According to ML-r²SCAN+rVV10, C$_8$H$_5$F$_3$OS (P2$_1$/c, #14) (temperature: 300 K) has a heat-capacity-weighted anharmonic linewidth (% of frequency) of 4.6.

According to ML-r2SCAN meta-GGA, La$_2$O$_3$ (lanthanum sesquioxide) (Ia-3, #206) (temperature: 300 K) has a heat-capacity-weighted anharmonic linewidth (% of frequency) of 2.3.

At the ML-r2SCAN meta-GGA level, Zr$_2$Ga$_3$Cu$_5$Se$_5$O$_5$ (C2, #5) (temperature: 300 K) shows a heat-capacity-weighted anharmonic linewidth (% of frequency) of 5.8.

At the ML-r2SCAN meta-GGA level, Nd$_2$VNi$_4$O$_9$ (Cmce, #64) (temperature: 300 K) shows a heat-capacity-weighted anharmonic linewidth (% of frequency) of 2.6.

At the ML-r2SCAN meta-GGA level, LiCaIrH$_6$ (F-43m, #216) (temperature: 300 K) shows a heat-capacity-weighted anharmonic linewidth (% of frequency) of 4.9.

At the ML-r²SCAN+rVV10 level, CuTi2SbO6 (R3) (at 300 K) shows a heat-capacity-weighted anharmonic linewidth (% of frequency) of 5.9.

According to ML-r2SCAN meta-GGA, ZnAl4As4Se (R3m) (at 300 K) has a heat-capacity-weighted anharmonic linewidth (% of frequency) of 0.5.

According to ML-r²SCAN+U, SrCaCdSiSnO$_7$ (P2$_1$/c, #14) (temperature: 300 K) has a heat-capacity-weighted anharmonic linewidth (% of frequency) of 3.9.

At the ML-r2SCAN meta-GGA level, Hf$_2$N$_2$S (P6$_3$/mmc, #194) (temperature: 300 K) shows a heat-capacity-weighted anharmonic linewidth (% of frequency) of 0.8.

According to ML-r²SCAN+U, Ba3MnTi2O9 (P63mc) (at 300 K) has a heat-capacity-weighted anharmonic linewidth (% of frequency) of 2.0.

According to ML-r²SCAN+rVV10, Sn$_3$SeOs$_3$ (R3, #146) (temperature: 300 K) has a heat-capacity-weighted anharmonic linewidth (% of frequency) of 1.2.

According to ML-r2SCAN meta-GGA, Sr$_2$BN$_2$Cl (R-3m, #166) (temperature: 300 K) has a heat-capacity-weighted anharmonic linewidth (% of frequency) of 1.6.

At the ML-r2SCAN meta-GGA level, Ba$_3$EuRhO$_6$ (R-3c, #167) (temperature: 300 K) shows a heat-capacity-weighted anharmonic linewidth (% of frequency) of 1.9.

According to ML-r2SCAN meta-GGA, Ag$_3$TaF$_8$ (C2/c, #15) (temperature: 300 K) has a heat-capacity-weighted anharmonic linewidth (% of frequency) of 7.9.

According to ML-r²SCAN+rVV10, Tl6Se7 (P21/m) (at 300 K) has a heat-capacity-weighted anharmonic linewidth (% of frequency) of 7.8.

At the ML-r²SCAN+U level, LiRhSO$_4$ (Cmcm, #63) (temperature: 300 K) shows a heat-capacity-weighted anharmonic linewidth (% of frequency) of 2.4.

According to ML-r2SCAN meta-GGA, SrCaSc2F10 (I4/mmm) (at 300 K) has a heat-capacity-weighted anharmonic linewidth (% of frequency) of 4.4.

At the ML-r2SCAN meta-GGA level, Li$_2$SmHoO$_4$ (I-4, #82) (temperature: 300 K) shows a heat-capacity-weighted anharmonic linewidth (% of frequency) of 4.1.

At the ML-r2SCAN meta-GGA level, MgN (P6$_3$/mmc, #194) (temperature: 300 K) shows a heat-capacity-weighted anharmonic linewidth (% of frequency) of 1.3.

At the ML-r2SCAN meta-GGA level, MgZnMo2N4 (I-42m) (at 300 K) shows a heat-capacity-weighted anharmonic linewidth (% of frequency) of 0.7.

At the ML-r2SCAN meta-GGA level, Ba$_{16}$Eu$_2$In$_{12}$GeI$_2$O$_{37}$ (I4/m, #87) (temperature: 300 K) shows a heat-capacity-weighted anharmonic linewidth (% of frequency) of 4.9.

At the ML-r²SCAN+rVV10 level, BaSnP2S8 (P-3) (at 300 K) shows a heat-capacity-weighted anharmonic linewidth (% of frequency) of 4.9.

At the ML-r2SCAN meta-GGA level, Tb2Cu2O5 (P42/m) (at 300 K) shows a heat-capacity-weighted anharmonic linewidth (% of frequency) of 2.0.

At the ML-r2SCAN meta-GGA level, RaBi$_2$O$_6$ (P-31m, #162) (temperature: 300 K) shows a heat-capacity-weighted anharmonic linewidth (% of frequency) of 1.5.

According to ML-r2SCAN meta-GGA, Sb(PO4)(OH) (P-1) (at 300 K) has a heat-capacity-weighted anharmonic linewidth (% of frequency) of 3.5.

At the ML-r²SCAN+rVV10 level, HfSnS$_3$ (Pnma, #62) (temperature: 300 K) shows a heat-capacity-weighted anharmonic linewidth (% of frequency) of 2.6.

According to ML-r²SCAN+rVV10, InGaHgSe$_4$ (I-4, #82) (temperature: 300 K) has a heat-capacity-weighted anharmonic linewidth (% of frequency) of 2.3.

At the ML-r²SCAN+rVV10 level, AgInGeSe$_4$ (I-4, #82) (temperature: 300 K) shows a heat-capacity-weighted anharmonic linewidth (% of frequency) of 2.1.

At the ML-r²SCAN+rVV10 level, SnYAgTe2S (Cmcm) (at 300 K) shows a heat-capacity-weighted anharmonic linewidth (% of frequency) of 6.0.

According to ML-r2SCAN meta-GGA, NiTi$_2$O$_5$ (C2/c, #15) (temperature: 300 K) has a heat-capacity-weighted anharmonic linewidth (% of frequency) of 2.2.

According to ML-r2SCAN meta-GGA, AgMg2InS4 (I-42m) (at 300 K) has a heat-capacity-weighted anharmonic linewidth (% of frequency) of 1.9.

According to ML-r²SCAN+rVV10, Ba$_7$GeBi$_6$P$_2$Se$_{23}$ (P-3, #147) (temperature: 300 K) has a heat-capacity-weighted anharmonic linewidth (% of frequency) of 4.6.